Wherever a method is named below, the value is a machine-learned estimate of what it would give, not a calculation or measurement. Some random noise has been added.

For a system consisting of the platinum interstitial at the Si(001) face beneath a layer of La (fcc) (remark: an idealized interface), the ML-predicted r2SCAN best-site segregation energy is about -3.17 eV.
ML-predicted r2SCAN predicts the relaxed adhesion energy (work per area to split the interface, minimized over which surface keeps the impurity) for Cu(111) in contact with molybdenum disilicide-structured WSi₂(001) across an interface containing manganese at a coverage of 0.40 ML (remark: not checked against measurements) to be 2.8 J m-2.
If ML-predicted HSE06 is used for the Pt–Ru complex (Pt$_\text{i}$–Ru$_\text{Si}$) in Si, the resulting binding energy (positive if they attract) (between neutral defects) is 1.5 eV.
ML-predicted r2SCAN+rVV10 | Nb(110) on anti-rutile-structured Ti₂N(111) with chlorine at an areal density of 5.5 nm^-2 trapped beneath the film (remark: this method has passed no lab check, and failed one on pairs that react) | work of separation | 0.46 J m-2
In this work, the vacancy-dopant cluster binding energy (amount by which the neutral cluster lies below all its isolated neutral parts) for a complex of one vacancy and four Ge on adjoining lattice sites in Si at the ML-predicted HSE06 level is about 1.6 eV.
With exchange and correlation described by ML-predicted r2SCAN, the best-site segregation energy for selenium on the Ge sublattice located at the Ge(001)/Yb₃Si₅ boundary (remark: an idealized interface) is -3.0 eV.
The binding energy of the complex (neutral pair from neutral constituents, isolated defects minus complex) that ML-predicted HSE06 assigns to Br incorporated on the O sublattice neighboring Co incorporated on the Sc sublattice in cubic Sc2O3 (Ia-3, no. 206) is 1.39 eV.
If you need the pairing energy for neutral defects (isolated defects minus complex) for the Hf–Si complex (Hf_i–Si_O) in A-lanthanum oxide, ML-predicted HSE06 gives 2.6 eV.
